Surrogate-model predictions

cubic O$_3$Y$_2$ in Ia$\bar{3}$, cubic, titanium–arsenic defect pair (Ti$_{\mathrm{Y}}$–As$_{\mathrm{Y}}$)
functional: ML-HSE06
remark: shallow levels aren't counted
E(3+/+) - E$_{VBM}$: 2.53 eV

CuAu-I ordered As$_2$GaIn, rhenium–carbon defect pair (Re$_{\mathrm{In}}$–C$_{\mathrm{Ga}}$), alloy in an ordered configuration
functional: estimated HSE06
remark: shallow levels aren't counted
E(2+/+) - E$_{VBM}$: 0.31 eV

zinc-blende InP in F-43m, As on In's site next to Mg on In's site
functional: ML-HSE06
remark: shallow levels aren't counted
E(+/0) - E$_{VBM}$: 0.87 eV

alpha-Al2O3 in R-3c, Y on Al's site next to interstitial Mn
functional: ML-estimated HSE06
remark: shallow levels aren't counted
E(4+/3+) - E$_{VBM}$: 0.63 eV

rock-salt MgO, hydrogen–carbon defect pair (H$_{\mathrm{i}}$–C$_{\mathrm{i}}$)
functional: ML-predicted HSE06
remark: shallow levels aren't counted
acceptor ionization energy (0/−): 4.71 eV

zinc-blende SeZn, tantalum–chlorine defect pair (Ta$_{\mathrm{Zn}}$–Cl$_{\mathrm{Se}}$)
functional: ML-estimated HSE06
remark: shallow levels aren't counted
E(+/0) - E$_{VBM}$: 1.81 eV

wurtzite GaN, vacancy–yttrium defect pair (V$_{\mathrm{N}}$–Y$_{\mathrm{Ga}}$)
functional: ML-estimated HSE06
remark: shallow levels aren't counted
E(3+/2+) - E$_{VBM}$: 0.33 eV

cubic diamond (C), sodium–lithium defect pair (Na$_{\mathrm{i}}$–Li$_{\mathrm{i}}$)
functional: estimated HSE06
remark: shallow levels aren't counted
E(2+/+) - E$_{VBM}$: 2.96 eV

wurtzite OZn in P6$_3$mc, hexagonal, selenium–silver defect pair (Se$_{\mathrm{O}}$–Ag$_{\mathrm{Zn}}$)
functional: estimated HSE06
remark: shallow levels aren't counted
E(3+/+) - E$_{VBM}$: 0.33 eV

monoclinic O$_2$Zr in P2$_1$/c, monoclinic, copper–zinc defect pair (Cu$_{\mathrm{i}}$–Zn$_{\mathrm{Zr}}$)
functional: estimated HSE06
remark: shallow levels aren't counted
E(−/3−) - E$_{VBM}$: 5.02 eV

zinc-blende GeSi, manganese–magnesium defect pair (Mn$_{\mathrm{Si}}$–Mg$_{\mathrm{Ge}}$), alloy in an ordered configuration
functional: estimated HSE06
remark: shallow levels aren't counted
E(−/2−) - E$_{VBM}$: 0.91 eV

zinc-blende AsGa in F$\bar{4}$3m, cubic, sodium–vacancy defect pair (Na$_{\mathrm{i}}$–V$_{\mathrm{Ga}}$)
functional: estimated HSE06
remark: shallow levels aren't counted
acceptor ionization energy (0/−): 0.1 eV

monoclinic HfO$_2$ in P2$_1$/c, monoclinic, nitrogen–nitrogen defect pair (N$_{\mathrm{O}}$–N$_{\mathrm{O}}$)
functional: ML-predicted HSE06
remark: shallow levels aren't counted
E(2+/+) - E$_{VBM}$: 2.41 eV

low quartz (O$_2$Si), sodium–sodium defect pair (Na$_{\mathrm{i}}$–Na$_{\mathrm{i}}$)
functional: ML-estimated HSE06
remark: shallow levels aren't counted
E(2+/0) - E$_{VBM}$: 5.13 eV

ZrSiO4 in I41/amd, Mn on Zr's site next to Re on Si's site
functional: surrogate HSE06
remark: shallow levels aren't counted
E(+/0) - E$_{VBM}$: 3.04 eV

zinc-blende SZn in F$\bar{4}$3m, cubic, sodium–germanium defect pair (Na$_{\mathrm{Zn}}$–Ge$_{\mathrm{Zn}}$)
functional: estimated HSE06
remark: shallow levels aren't counted
E(+/−) - E$_{VBM}$: 2.15 eV

HfO$_4$Zr in Pc, monoclinic, vacancy–tungsten defect pair (V$_{\mathrm{Hf}}$–W$_{\mathrm{Hf}}$), alloy in an ordered configuration
functional: estimated HSE06
remark: shallow levels aren't counted
E(+/2−) - E$_{VBM}$: 1.53 eV

alpha-SnO, defect pair of rhenium substituting for tin and a lithium interstitial
functional: ML-estimated HSE06
remark: shallow levels aren't counted
E(3+/2+) - E$_{VBM}$: 0.08 eV

beta-N$_4$Si$_3$, carbon–carbon defect pair (C$_{\mathrm{Si}}$–C$_{\mathrm{Si}}$)
functional: estimated HSE06
remark: shallow levels aren't counted
E(+/0) - E$_{VBM}$: 1.32 eV

4H-CSi in P6$_3$mc, hexagonal, nitrogen–magnesium defect pair (N$_{\mathrm{i}}$–Mg$_{\mathrm{Si}}$)
functional: ML-HSE06
remark: shallow levels aren't counted
acceptor ionization energy (0/−): 1.27 eV

hexagonal La$_2$O$_3$ in P$\bar{3}$m1, trigonal, lithium–tin defect pair (Li$_{\mathrm{i}}$–Sn$_{\mathrm{La}}$)
functional: ML-predicted HSE06
remark: shallow levels aren't counted
E(0/2−) - E$_{VBM}$: 4.62 eV

CaF2 in Fm-3m, Re on Ca's site next to interstitial Ca
functional: surrogate HSE06
remark: shallow levels aren't counted
E(2+/+) - E$_{VBM}$: 6.69 eV

diamond cubic Si, platinum–palladium defect pair (Pt$_{\mathrm{Si}}$–Pd$_{\mathrm{Si}}$)
functional: ML-predicted HSE06
remark: shallow levels aren't counted
acceptor ionization energy (0/−): 0.83 eV

2H-S$_2$W, selenium–rhenium defect pair (Se$_{\mathrm{S}}$–Re$_{\mathrm{W}}$)
functional: surrogate HSE06
remark: shallow levels aren't counted
E(+/0) - E$_{VBM}$: 1.02 eV